Neural-network predictions (not calculations)

With ML-r²SCAN, we obtain for Cu₈ReIrRu₂O₁₅ in P3, trigonal a bulk modulus of 128 GPa.